Rough figures, taken from calculations and perturbed at random.

With approximate r2SCAN+rVV10 with HSE06 band edges, the valence band offset (GaSe relative to PtSeS) for PtSeS on GaSe (remark: this method failed a lab check: barrier for holes) is about 0.08 eV.
The (1+/1−) thermodynamic transition level above the valence band edge that approximate PBE0 assigns to La-site Zr (ZrLa) in A-type La₂O₃ is 5.26 eV.
Turning to Zr-site La neighboring Zr-site Sr (LaZr–SrZr) in monoclinic ZrO₂ (remark: the host may rearrange around La_Zr–Sr_Zr(0); the host may rearrange around La_Zr–Sr_Zr(-1)), the approximate r2SCAN meta-GGA (0/1−) thermodynamic transition level above the valence band edge amounts to 0.5 eV.
The approximate r2SCAN meta-GGA result for the impurity segregation energy (interface minus bulk Si₀.₅Ge₀.₅) of the Si₀.₅Ge₀.₅/Si(110) heterojunction with Al on an interfacial Ge or Si site (1.19×10¹⁴ cm⁻²) (remark: the alloy is an ordered stand-in) is about 0.05 eV.
The approximate HSE06 hybrid DFT number for the complex binding energy (neutral pair from neutral constituents, isolated defects minus complex) of interstitial H next to interstitial H in wurtzite ZnO (P63mc) is about 0.26 eV.
Estimated metastable (3+/2+) thermodynamic transition level below the conduction band edge for N on O's site next to interstitial H in α-Al2O3 (R-3c) (approximate HSE06 hybrid DFT): 7.15 eV.
For O-site F neighboring O-site N (FO–NO) in hafnon (HfSiO₄), the approximate r2SCAN meta-GGA complex binding energy (F_O• + N_O• → (F_O-N_O)••, isolated defects minus complex) is -0.08 eV.
